ML WS<sub>2</sub> covered by a-Sc<sub>0.9</sub>B<sub>0.1</sub>O<sub>1.5</sub> was studied in ML-r²SCAN with hybrid band edges (remark: a learned potential made the glass; this method failed a lab check), where its electron barrier equals 2.38 eV.
Within ML-r²SCAN with hybrid band edges, GaN covered by a-Ce<sub>0.9</sub>Hf<sub>0.1</sub>O<sub>1.13</sub>N<sub>0.28</sub> (remark: a learned potential made the glass; this method failed a lab check) is found to have an electron barrier of 0.57 eV.
Within ML-r²SCAN with hybrid band edges, amorphous Sm0.6Al0.4O0.91N0.39 on GaN (remark: a learned potential made the glass; this method failed a lab check; 4f levels left out) is found to have an electron barrier of 1.19 eV.
Within ML-r²SCAN with hybrid band edges, 4H-SiC covered by a-Nb<sub>0.9</sub>B<sub>0.1</sub>O<sub>2.4</sub> (remark: a learned potential made the glass; this method failed a lab check) is found to have an electron barrier of -0.16 eV.
GaN covered by a-La<sub>0.6</sub>Si<sub>0.4</sub>O<sub>1.03</sub>N<sub>0.44</sub> was studied in ML-r²SCAN with hybrid band edges (remark: a learned potential made the glass; this method failed a lab check), where its electron barrier equals 1.76 eV.
Within ML-r²SCAN with hybrid band edges, amorphous Ti0.9Sc0.1O1.76S0.2 on 4H-SiC (remark: a learned potential made the glass; this method failed a lab check) is found to have an electron barrier of -0.44 eV.
Within ML-r²SCAN with hybrid band edges, GaN covered by a-Sm<sub>0.8</sub>Sc<sub>0.2</sub>O<sub>1.09</sub>N<sub>0.27</sub> (remark: a learned potential made the glass; this method failed a lab check; 4f levels left out) is found to have an electron barrier of 0.99 eV.
Within ML-r²SCAN with hybrid band edges, 4H-SiC covered by a-P<sub>0.6</sub>Be<sub>0.4</sub>O<sub>1.9</sub> (remark: a learned potential made the glass; this method failed a lab check) is found to have an electron barrier of 4.07 eV.
Within ML-r²SCAN with hybrid band edges, amorphous Y0.7Hf0.3O1N0.43 on Ge (remark: a learned potential made the glass; this method failed a lab check) is found to have an electron barrier of 1.97 eV.
Within ML-r²SCAN with hybrid band edges, GaN covered by a-Ti<sub>0.9</sub>B<sub>0.1</sub>O<sub>1.19</sub>N<sub>0.51</sub> (remark: a learned potential made the glass; this method failed a lab check) is found to have an electron barrier of 0.20 eV.
Within ML-r²SCAN with hybrid band edges, InGaAs<sub>2</sub> covered by a-Hf<sub>0.8</sub>Sc<sub>0.2</sub>O<sub>1.9</sub> (remark: a learned potential made the glass; this method failed a lab check) is found to have an electron barrier of 2.88 eV.
Within ML-r²SCAN with hybrid band edges, 4H-SiC covered by a-Zr<sub>0.8</sub>Ti<sub>0.2</sub>O<sub>2</sub> (remark: a learned potential made the glass; this method failed a lab check) is found to have an electron barrier of 0.05 eV.
Within ML-r²SCAN with hybrid band edges, amorphous Ti0.7Hf0.3O1.71N0.19 on GaN (remark: a learned potential made the glass; this method failed a lab check) is found to have an electron barrier of 0.59 eV.
Within ML-r²SCAN with hybrid band edges, ML WS<sub>2</sub> covered by a-Lu<sub>2</sub>O<sub>3</sub> (remark: a learned potential made the glass; this method failed a lab check) is found to have an electron barrier of 2.80 eV.
Within ML-r²SCAN with hybrid band edges, GaN covered by a-Sc<sub>0.9</sub>Tb<sub>0.1</sub>O<sub>1.5</sub> (remark: a learned potential made the glass; this method failed a lab check; 4f levels left out) is found to have an electron barrier of 1.65 eV.
3C-SiC covered by a-Hf<sub>0.9</sub>Ca<sub>0.1</sub>O<sub>1.9</sub> was studied in ML-r²SCAN with hybrid band edges (remark: a learned potential made the glass; this method failed a lab check), where its electron barrier equals 2.59 eV.